Co2Pd14S7(100) surface (space group P-43m)
functional: ML-DFT (r2SCAN)
surface energy γ: 1.0 J m⁻²

Mg3Ag2Al(40-1) surface (space group C2/m)
functional: ML-DFT (r2SCAN)
surface energy γ: 0.9 J m⁻²

Y2GaP3(101) surface (space group P4/mnc)
functional: ML-r2SCAN+rVV10
surface energy γ: 1.0 J m⁻²

TlBaLaSi3O9 (space group P-1), (01-1) surface
functional: ML-DFT (r2SCAN)
surface energy γ: 0.5 J m⁻²

K17Mg9CdOF35(105) surface (space group I4mm)
functional: ML-r2SCAN+rVV10
surface energy γ: 0.6 J m⁻²

Tl4SiCSe6(001) surface (space group P-1)
functional: ML-r2SCAN+rVV10
surface energy γ: 0.2 J m⁻²

CaCd2Cu3Au(001) surface (space group P-1)
functional: ML-DFT (r2SCAN)
surface energy γ: 0.9 J m⁻²

Ca4Hf7N12(150) surface (space group C2)
functional: ML-DFT (r2SCAN)
surface energy γ: 1.3 J m⁻²

AgZnF5 (space group C2/c), (110) surface
functional: ML-r2SCAN+U
surface energy γ: 0.4 J m⁻²

Rh2Pt3 (space group Immm), (010) surface
functional: ML-DFT (r2SCAN)
surface energy γ: 2.1 J m⁻²

Al2GaAs3(100) surface (space group I-4m2)
functional: ML-r2SCAN+rVV10
surface energy γ: 0.9 J m⁻²

TiW3Ni4(100) surface (space group Amm2)
functional: ML-DFT (r2SCAN)
surface energy γ: 2.7 J m⁻²

CuGa(100) surface (space group P4/mmm)
functional: ML-DFT (r2SCAN)
surface energy γ: 0.8 J m⁻²

Ba2CuInS4 (space group P-4m2), (112) surface
functional: ML-DFT (r2SCAN)
surface energy γ: 0.5 J m⁻²

HoSi2In(100) surface (space group Pmma)
functional: ML-DFT (r2SCAN)
surface energy γ: 0.9 J m⁻²

SnFe(HAsO4)(AsO4)·2H2O(10-2) surface (space group P21)
functional: ML-r2SCAN+rVV10
surface energy γ: 0.6 J m⁻²

FeF3(10-14) surface (space group R-3c)
functional: ML-DFT (r2SCAN)
surface energy γ: 0.8 J m⁻²

NaTaO3 (space group Pnma), (111) surface
functional: ML-r2SCAN+rVV10
surface energy γ: 1.4 J m⁻²

Mg2BiPN4 (space group P3m1), (10-13) surface
functional: ML-r2SCAN+rVV10
surface energy γ: 1.2 J m⁻²

Sr3Al2P4(100) surface (space group C2/c)
functional: ML-r2SCAN+rVV10
surface energy γ: 0.8 J m⁻²

Te11AsPt8Au(11-20) surface (space group R3m)
functional: ML-DFT (PBEsol)
surface energy γ: 0.6 J m⁻²

CuNiGa2O4(10-17) surface (space group R-3m)
functional: ML-DFT (r2SCAN)
surface energy γ: 1.1 J m⁻²

RbNaAl2Te4(110) surface (space group P4/nbm)
functional: ML-r2SCAN+rVV10
surface energy γ: 0.3 J m⁻²

MnVGa (space group P63/mmc), (0001) surface
functional: ML-DFT (r2SCAN)
surface energy γ: 1.8 J m⁻²